{"formula": "VRh on diamond(001)", "xc": "ML-r2SCAN meta-GGA", "interfacial energy [J m⁻²]": 3.58}
{"formula": "3C-SiC(110) with a Pd overlayer", "xc": "ML-r2SCAN meta-GGA", "interfacial energy [J m⁻²]": -0.20}
{"formula": "RhAs on diamond(001)", "xc": "ML-r2SCAN meta-GGA", "interfacial energy [J m⁻²]": 4.16}
{"formula": "Si(100) with a BeCu overlayer, with Hf segregated at the interface", "xc": "ML-r2SCAN meta-GGA", "interfacial energy [J m⁻²]": 0.94}
{"formula": "4H-SiC(0001) with an ErGa₃ overlayer", "xc": "ML-r2SCAN meta-GGA", "interfacial energy [J m⁻²]": 1.44}
{"formula": "Sn4As3 on CdSe(000-1)", "xc": "ML-r2SCAN meta-GGA", "interfacial energy [J m⁻²]": 0.32}
{"formula": "GaAs(100) with a ZrZn₂ overlayer", "xc": "ML-r2SCAN meta-GGA", "interfacial energy [J m⁻²]": 0.12}
{"formula": "AlGaN₂(0001) with an AuGa₂ overlayer", "xc": "ML-r2SCAN meta-GGA", "interfacial energy [J m⁻²]": 1.24}
{"formula": "InP(110) with a Sc₃RuC₄ overlayer", "xc": "ML-r2SCAN meta-GGA", "interfacial energy [J m⁻²]": -0.29}
{"formula": "RuSb on AlGaN2(0001)", "xc": "ML-r2SCAN meta-GGA", "interfacial energy [J m⁻²]": 1.73}
{"formula": "ZrSi on Cd2SeTe(110)", "xc": "ML-r2SCAN meta-GGA", "interfacial energy [J m⁻²]": 0.50}
{"formula": "SiGe(100) with a V₃Sb overlayer", "xc": "ML-r2SCAN meta-GGA", "interfacial energy [J m⁻²]": 0.96}
{"formula": "CdS(0001̄) with a TaB overlayer", "xc": "ML-r2SCAN meta-GGA", "interfacial energy [J m⁻²]": 1.25}
{"formula": "diamond(111) with a C₄₉-TiSi₂ overlayer", "xc": "ML-r2SCAN meta-GGA", "interfacial energy [J m⁻²]": 2.83}
{"formula": "diamond(110) with a LaSi overlayer", "xc": "ML-r2SCAN meta-GGA", "interfacial energy [J m⁻²]": 3.64}
{"formula": "InP(100) with a TiB overlayer", "xc": "ML-r2SCAN meta-GGA", "interfacial energy [J m⁻²]": 0.66}
{"formula": "Ga₂AsSb(110) with a ScPd₂Ga overlayer", "xc": "ML-r2SCAN meta-GGA", "interfacial energy [J m⁻²]": 0.46}
{"formula": "AlSb(110) with a Nb₄N₅ overlayer", "xc": "ML-r2SCAN meta-GGA", "interfacial energy [J m⁻²]": 1.15}
{"formula": "CdZnTe₂(110) with a CoSi overlayer", "xc": "ML-r2SCAN meta-GGA", "interfacial energy [J m⁻²]": 1.82}
{"formula": "Si(111) with an Er₅Si₃ overlayer, with Pt segregated at the interface", "xc": "ML-r2SCAN meta-GGA", "interfacial energy [J m⁻²]": -0.24}
{"formula": "F-terminated diamond(111) with an YH₂ overlayer", "xc": "ML-r2SCAN meta-GGA", "interfacial energy [J m⁻²]": -5.25}
{"formula": "CdS(101̄0) with a CoSi overlayer", "xc": "ML-r2SCAN meta-GGA", "interfacial energy [J m⁻²]": 1.91}
{"formula": "4H-SiC(0001) with a TiB₂ overlayer", "xc": "ML-r2SCAN meta-GGA", "interfacial energy [J m⁻²]": 1.49}
{"formula": "ZnO(0001) with a V₂C overlayer", "xc": "ML-r2SCAN meta-GGA", "interfacial energy [J m⁻²]": -1.43}